# Predictions of a model fitted to DFT (not first-principles results)

ML-r2SCAN+rVV10 with HSE06 band edges gives monolayer phosphorene in contact with Pt₃Sn(111) (remark: this method failed a lab check) an n-type barrier height of 0.44 eV.
ML-r2SCAN+rVV10 with HSE06 band edges gives P63/mmc Tc(10-10) on Pmc21 AlInN2(100) [wurtzite (11-20)], fit 2 (remark: this method failed a lab check) an n-type barrier height of 0.48 eV.
ML-r2SCAN+rVV10 gives K₂Pt₃SnSe₆ in R3̄m a shear modulus of 16.1 GPa.
an ML model of a learned potential gives non-crystalline GeAsS (atomic ratio Ge:As:S = 37:21:42) a volumetric mass density of 3.67 g/cm³.